Provenance: each value below was estimated by a machine-learned model emulating the named method, and none was calculated or measured. Some random noise has been added.

If ML-estimated HSE06 is used for the Mo-Au pair (Mo_{i}–Au_{W}) in 2H-WSe2, the resulting pairing energy (positive means attraction) for neutral pair from neutral constituents is 4.5 eV.
The value we adopt for the ML-estimated HSE06 complex binding energy (neutral defects, positive means attraction) of a complex of the platinum interstitial and the vanadium interstitial in zinc-blende Si0.5Ge0.5 (chemically ordered alloy) is 1.1 eV.
Method: ML-estimated HSE06; property: trap binding energy (last interstitial only, all species neutral, positive if trapped); structure: vanadium at an interstitial site held at a vacancy decorated with two Ge on adjacent substitutional sites in diamond cubic Si; value: 3.37 eV.
Using ML-estimated r2SCAN, we find that the interfacial segregation energy for interstitial Nb at the NiGa/SiGe (110) interface (remark: an idealized interface) is about -2.5 eV.
The bulk-to-interface segregation energy that ML-estimated r2SCAN assigns to H at an interstitial site in the interfacial region of RuO₂/Ge (001) (remark: an idealized interface) is -2.1 eV.
Using ML-estimated r2SCAN+rVV10, we find that the work of separation after relaxation for the Sn (100)/TiSi₂ (001) (C49 type) junction incorporating a sheet density of 2.1e14 F atoms per cm² (remark: this method has passed no lab check, and failed one on pairs that react) is 1.1 J/m^2.
Going by ML-estimated HSE06, the interstitial trapping energy for an extra Zr atom between lattice sites held at the vacancy-dopant cluster P3V in diamond cubic Si (Fd-3m) (remark: all defects neutral) should be about 3.0 eV.
The table lists the ML-estimated r2SCAN dopant segregation energy (positive if the dopant prefers the semiconductor interior to every interface site) for Be on the Ge sublattice at the boundary between Ge (111) and a film of TiCu₂Al (remark: an idealized interface) as -1.00 eV.
In ML-estimated r2SCAN, the bulk-to-interface transfer energy (dopant energy at the best interface site minus that in the semiconductor) associated with Al substituting for Ge located at the Ge (111)/La boundary (remark: an idealized interface) is -1.4 eV.
Based on ML-estimated r2SCAN, the interface segregation energy (lowest-energy interface site minus semiconductor bulk site) for Ga at a site normally held by Si at the buried interface of NbB (relaxed from COD 1511254)-covered Si (001) (remark: an idealized interface) is estimated at -1.37 eV.
The segregation energy obtained with ML-estimated r2SCAN for an extra S atom between lattice sites at the Si (111) face beneath a layer of VGe₂ (remark: an idealized interface) is about -1.92 eV.
In the case of the complex formed by Cd substituting for Si and Sc substituting for Si (Cd_Si–Sc_Si) in HfSiO₄ (I4₁/amd, No. 141), the binding energy (positive if they attract) (between neutral defects) from ML-estimated HSE06 is -0.53 eV.
The predicted pair binding energy (isolated defects minus complex) for neutral defects for substitutional N on the Ge site paired with a B interstitial in zinc blende Si0.5Ge0.5 (ordered mixed crystal), using ML-estimated HSE06, is 4.0 eV.
Modelling the first-neighbour pair formed by Ba substituting for Te and Sc substituting for Te in ML MoTe₂ with ML-estimated HSE06, one finds that the pair binding energy (neutral charge states, negative if unbound) is 0.40 eV.
The predicted best-site segregation energy for the Ga_Si substitutional defect at the interface that Si (001) forms with WSi₂ (remark: an idealized interface), using ML-estimated r2SCAN, is -0.9 eV.
